According to ML-r2SCAN meta-GGA, MoCr₄Ir [F4̄3m] has a formation energy of 0.16 eV/atom. According to ML-r2SCAN meta-GGA, Zn₂Ni₉As [P4/mmm] has a formation energy of -0.12 eV/atom.